According to an ML model of a dielectric-dependent hybrid + SOC, the junction between NaTa0.25Sb0.75O3 and Ba0.5Ca0.5Sn0.75Ti0.25O3, pseudomorphic on NaTa0.5Sb0.5O3(001) (remark: this method failed a lab check) has a conduction-band offset (Ba0.5Ca0.5Sn0.75Ti0.25O3 minus NaTa0.25Sb0.75O3) of 0.96 eV. According to an ML model of a dielectric-dependent hybrid + SOC, the junction between β-Al0.5Ga1.5O3 and β-Al1.25Ga0.75O3, pseudomorphic on β-Al1.5In0.25Ga0.25O3(010) (remark: this method failed a lab check) has a conduction-band offset (β-Al1.25Ga0.75O3 minus β-Al0.5Ga1.5O3) of 0.85 eV. According to an ML model of a dielectric-dependent hybrid + SOC, the junction between PbSn0.5Ti0.5O3 and KTaO3, pseudomorphic on GdScO3(001) (remark: this method failed a lab check) has a conduction-band offset (KTaO3 minus PbSn0.5Ti0.5O3) of -0.28 eV. According to an ML model of a dielectric-dependent hybrid + SOC, the junction between Ba0.5Pb0.5ZrO3 and PbSnO3, pseudomorphic on GdAlTe3(001) (remark: this method failed a lab check) has a conduction-band offset (PbSnO3 minus Ba0.5Pb0.5ZrO3) of -1.12 eV. At the ML model of a dielectric-dependent hybrid + SOC level, the junction between β-AlGaO3 and β-Al0.75Ga1.25O3, pseudomorphic on β-Lu2O3(010) (remark: this method failed a lab check) shows a conduction-band offset (β-Al0.75Ga1.25O3 minus β-AlGaO3) of -0.25 eV. At the ML model of a dielectric-dependent hybrid + SOC level, the junction between Ca0.5Pb0.5Zr0.25Ti0.75O3 and KNb0.25Sb0.75O3, pseudomorphic on NdGaO3(001) (remark: this method failed a lab check) shows a conduction-band offset (KNb0.25Sb0.75O3 minus Ca0.5Pb0.5Zr0.25Ti0.75O3) of -0.65 eV. According to an ML model of a dielectric-dependent hybrid + SOC, the junction between KTa0.5Nb0.5O3 and NaTa0.5Sb0.5O3, pseudomorphic on GdScO3(001) (remark: this method failed a lab check) has a conduction-band offset (NaTa0.5Sb0.5O3 minus KTa0.5Nb0.5O3) of 1.20 eV. At the ML model of a dielectric-dependent hybrid + SOC level, KTaO3/SrZr0.5Hf0.5O3 on PbZr0.75Sn0.25O3(001) (remark: this method failed a lab check) shows a conduction-band offset (SrZr0.5Hf0.5O3 minus KTaO3) of 2.10 eV. At the ML model of a dielectric-dependent hybrid + SOC level, the junction between β-Al1.25In0.25Ga0.5O3 and β-Al0.75In0.25GaO3, pseudomorphic on β-Al0.75Ga1.25O3(010) (remark: this method failed a lab check) shows a conduction-band offset (β-Al0.75In0.25GaO3 minus β-Al1.25In0.25Ga0.5O3) of -0.24 eV. According to an ML model of a dielectric-dependent hybrid + SOC, the junction between BaSnO3 and K0.5Na0.5Ta0.25Nb0.75O3, pseudomorphic on PbHf0.25Sn0.75O3(001) (remark: this method failed a lab check) has a conduction-band offset (K0.5Na0.5Ta0.25Nb0.75O3 minus BaSnO3) of 0.19 eV. According to an ML model of a dielectric-dependent hybrid + SOC, the junction between β-Al0.75Ga1.25O3 and β-Al1.5In0.5O3, pseudomorphic on β-Al0.5Ga1.5O3(001) (remark: this method failed a lab check) has a conduction-band offset (β-Al1.5In0.5O3 minus β-Al0.75Ga1.25O3) of 0.12 eV. According to an ML model of a dielectric-dependent hybrid + SOC, the junction between K0.5Ag0.5NbO3 and LaAl0.25Sc0.75O3, pseudomorphic on KTaO3(001) (remark: this method failed a lab check) has a conduction-band offset (LaAl0.25Sc0.75O3 minus K0.5Ag0.5NbO3) of 3.24 eV. According to an ML model of a dielectric-dependent hybrid + SOC, the junction between PbSn0.75Ti0.25O3 and Ba0.5Sr0.5Sn0.25Ti0.75O3, pseudomorphic on KNbO3(001) (remark: this method failed a lab check) has a conduction-band offset (Ba0.5Sr0.5Sn0.25Ti0.75O3 minus PbSn0.75Ti0.25O3) of -0.38 eV. At the ML model of a dielectric-dependent hybrid + SOC level, Sr0.5Ca0.5ZrO3/KTa0.25Nb0.75O3 on Ba0.5Pb0.5Sn0.5Ti0.5O3(001) (remark: this method failed a lab check) shows a conduction-band offset (KTa0.25Nb0.75O3 minus Sr0.5Ca0.5ZrO3) of -2.52 eV. According to an ML model of a dielectric-dependent hybrid + SOC, β-Al0.5In0.5GaO3/β-Al0.25Ga1.75O3 on β-Al0.5Ga1.5O3(001) (remark: this method failed a lab check) has a conduction-band offset (β-Al0.25Ga1.75O3 minus β-Al0.5In0.5GaO3) of 0.29 eV. According to an ML model of a dielectric-dependent hybrid + SOC, the junction between β-Al0.5In0.25Ga1.25O3 and β-In0.5Ga1.5O3, pseudomorphic on β-Al0.5In0.5GaO3(001) (remark: this method failed a lab check) has a conduction-band offset (β-In0.5Ga1.5O3 minus β-Al0.5In0.25Ga1.25O3) of -0.44 eV. At the ML model of a dielectric-dependent hybrid + SOC level, the junction between AgTaO3 and CaZrO3, pseudomorphic on SrTiO3(001) (remark: this method failed a lab check) shows a conduction-band offset (CaZrO3 minus AgTaO3) of 1.99 eV. At the ML model of a dielectric-dependent hybrid + SOC level, Ba0.5Pb0.5SnO3/Ba0.5Pb0.5TiO3 on KTaO3(001) (remark: this method failed a lab check) shows a conduction-band offset (Ba0.5Pb0.5TiO3 minus Ba0.5Pb0.5SnO3) of 0.04 eV. At the ML model of a dielectric-dependent hybrid + SOC level, the junction between β-Al0.75Ga1.25O3 and β-Al0.75In0.5Ga0.75O3, pseudomorphic on β-Ga2O3(001) (remark: this method failed a lab check) shows a conduction-band offset (β-Al0.75In0.5Ga0.75O3 minus β-Al0.75Ga1.25O3) of -0.57 eV. At the ML model of a dielectric-dependent hybrid + SOC level, the junction between SrHf0.5Ti0.5O3 and K0.5Ag0.5TaO3, pseudomorphic on NdScO3(001) (remark: this method failed a lab check) shows a conduction-band offset (K0.5Ag0.5TaO3 minus SrHf0.5Ti0.5O3) of -0.78 eV. At the ML model of a dielectric-dependent hybrid + SOC level, K0.5Na0.5Ta0.75Nb0.25O3/LaScO3 on KTaO3(001) (remark: this method failed a lab check) shows a conduction-band offset (LaScO3 minus K0.5Na0.5Ta0.75Nb0.25O3) of 2.74 eV. At the ML model of a dielectric-dependent hybrid + SOC level, BaZrO3/La0.5Bi0.5In0.5Y0.5O3 on Ba0.5Ca0.5ZrO3(001) (remark: this method failed a lab check) shows a conduction-band offset (La0.5Bi0.5In0.5Y0.5O3 minus BaZrO3) of 0.00 eV. According to an ML model of a dielectric-dependent hybrid + SOC, the junction between PbTiO3 and K0.5Ag0.5Nb0.75Sb0.25O3, pseudomorphic on SrTiO3(001) (remark: this method failed a lab check) has a conduction-band offset (K0.5Ag0.5Nb0.75Sb0.25O3 minus PbTiO3) of -0.45 eV. At the ML model of a dielectric-dependent hybrid + SOC level, the junction between β-Al0.5In0.5GaO3 and β-Al0.75Ga1.25O3, pseudomorphic on β-Al0.5Ga1.5O3(010) (remark: this method failed a lab check) shows a conduction-band offset (β-Al0.75Ga1.25O3 minus β-Al0.5In0.5GaO3) of 0.98 eV. At the ML model of a dielectric-dependent hybrid + SOC level, the junction between LaGaO3 and CaSnO3, pseudomorphic on Ba0.5Pb0.5SnO3(001) (remark: this method failed a lab check) shows a conduction-band offset (CaSnO3 minus LaGaO3) of -1.47 eV. At the ML model of a dielectric-dependent hybrid + SOC level, Ba0.5Sr0.5HfO3/Ca0.5Pb0.5ZrO3 on PbTiO3(001) (remark: this method failed a lab check) shows a conduction-band offset (Ca0.5Pb0.5ZrO3 minus Ba0.5Sr0.5HfO3) of -0.10 eV. At the ML model of a dielectric-dependent hybrid + SOC level, the junction between SrZr0.5Ti0.5O3 and Sr0.5Pb0.5Sn0.75Ge0.25O3, pseudomorphic on SrTiO3(001) (remark: this method failed a lab check) shows a conduction-band offset (Sr0.5Pb0.5Sn0.75Ge0.25O3 minus SrZr0.5Ti0.5O3) of -0.96 eV. According to an ML model of a dielectric-dependent hybrid + SOC, the junction between BaZr0.25Hf0.75O3 and BiScO3, pseudomorphic on PbSnO3(001) (remark: this method failed a lab check) has a conduction-band offset (BiScO3 minus BaZr0.25Hf0.75O3) of -1.03 eV. At the ML model of a dielectric-dependent hybrid + SOC level, the junction between BiAlO3 and LaScO3, pseudomorphic on KTaO3(001) (remark: this method failed a lab check) shows a conduction-band offset (LaScO3 minus BiAlO3) of 2.89 eV. According to an ML model of a dielectric-dependent hybrid + SOC, the junction between Ba0.5Pb0.5Zr0.5Ge0.5O3 and K0.5Na0.5Ta0.25Nb0.75O3, pseudomorphic on K0.5Na0.5Ta0.25Nb0.75O3(001) (remark: this method failed a lab check) has a conduction-band offset (K0.5Na0.5Ta0.25Nb0.75O3 minus Ba0.5Pb0.5Zr0.5Ge0.5O3) of -1.76 eV. At the ML model of a dielectric-dependent hybrid + SOC level, Sr0.5Pb0.5TiO3/CaGeO3 on LaAlO3(001) (remark: this method failed a lab check) shows a conduction-band offset (CaGeO3 minus Sr0.5Pb0.5TiO3) of 0.17 eV. According to an ML model of a dielectric-dependent hybrid + SOC, the junction between K0.5Na0.5Ta0.75Nb0.25O3 and YAl0.75Sc0.25O3, pseudomorphic on LaAlO3(001) (remark: this method failed a lab check) has a conduction-band offset (YAl0.75Sc0.25O3 minus K0.5Na0.5Ta0.75Nb0.25O3) of 3.32 eV.